Surrogate-model predictions

We ran estimated r²SCAN+rVV10 on Mo3Si (100) grown on ferroelectric orthorhombic HfO2 (100) (remark: this method failed a lab check: work of separation) and found that its W_sep is 1.99 J/m². When PaN (100) grown on RbCl (100) is calculated with estimated r²SCAN+rVV10 (remark: this method failed a lab check: work of separation), the W_sep is 0.41 J/m². When Ru (10-10) grown on In2Si2O7 (010) is calculated with estimated r²SCAN+rVV10 (remark: this method failed a lab check: work of separation), the W_sep is 2 J/m². We ran estimated r²SCAN+rVV10 on Fm-3m Ir2P(111) on I4/m Ga2Te5(100) (remark: this method failed a lab check: work of separation) and found that its W_sep is 1.8 J/m². When P63/mmc PtSn(10-10) on Fm-3m Rb2Te(111) is calculated with estimated r²SCAN+rVV10 (remark: this method failed a lab check: work of separation), the W_sep is 0.57 J/m². When AgTcO4 (112) grown on Zn3Mo2O9 (001) is calculated with estimated r²SCAN+rVV10, the W_sep is 0.75 J/m². When CuZn (110) on top of V2C (110) (ζ-Fe2N type) is calculated with estimated r²SCAN+rVV10 (remark: this method has passed no lab check, and failed one on pairs that react), the W_sep is 3.28 J/m². We ran estimated r²SCAN+rVV10 on Fm-3m YP(100) on Pm-3m TiIr3(110) and found that its W_sep is 3.26 J/m².